Surrogate-model predictions

## Co2MnGe (100) [Fm-3m]/NbN (10-10) [P-6m2] interface
estimated r2SCAN+rVV10 results
ideal work of separation (W_sep): 3.66 J m-2

## P3121 BiPO4(10-10) on F-43m InSb(110)
estimated r2SCAN+rVV10 results
ideal work of separation (W_sep): 0.4 J m-2

## HfGe2 (010) [Cmcm]/SrNb2O6 (010) [P2_1/c] interface
estimated r2SCAN+rVV10 results
remark: this method failed a lab check: work of separation
ideal work of separation (W_sep): 1.61 J m-2

## NiSb (10-11) [P6_3/mmc]/KErTe2 (11-20) [R-3m] interface
estimated r2SCAN+rVV10 results
remark: this method failed a lab check: work of separation
ideal work of separation (W_sep): 1.11 J m-2

## CoSi2 (110) [Fm-3m]/Ir2Si (010) [Pnma] interface
estimated r2SCAN+rVV10 results
ideal work of separation (W_sep): 4.43 J m-2

## Cu (100) [Fm-3m]/VH2 (111) [Fm-3m] interface
estimated r2SCAN+rVV10 results
ideal work of separation (W_sep): 2.57 J m-2

## ZrH2 (112) [I4/mmm]/LaVO4 (001) [P2_1/c] interface
estimated r2SCAN+rVV10 results
remark: this method failed a lab check: work of separation
ideal work of separation (W_sep): 1.54 J m-2

## GeTe (111) [Fm-3m]/Bi2Se3O10 (100) [C2/c] interface
estimated r2SCAN+rVV10 results
ideal work of separation (W_sep): 0.35 J m-2